Approximate values from a learned model for real and hypothetical materials.

Q: What does ML-r2SCAN meta-GGA give for C1 Y4 [P-3m1]?
A: The rms Fermi velocity ⟨v_F²⟩^(1/2) is 2.5 ×10⁵ m/s.

Task: estimate the ML-r2SCAN meta-GGA result for Ge4 Pd1 Ru1 Y3 [P4/mmm].
Answer: rms Fermi velocity ⟨v_F²⟩^(1/2) 4.3 ×10⁵ m/s

Q: What does ML-r2SCAN meta-GGA give for B1 In1 Mg1 Pd4 Sr4 [R3m]?
A: The rms Fermi velocity ⟨v_F²⟩^(1/2) is 3.8 ×10⁵ m/s.

Q: What does ML-r2SCAN meta-GGA give for Ge1 Ni2 [I4/mmm]?
A: The rms Fermi velocity ⟨v_F²⟩^(1/2) is 5.6 ×10⁵ m/s.